Surrogate-model predictions

| compound | case | method | migration barrier [eV] |
|---|---|---|---|
| ordered ferroelectric HfZrO4 | diffusion of interstitial Ga, q = -1 | ML-estimated r²SCAN | 1.04 |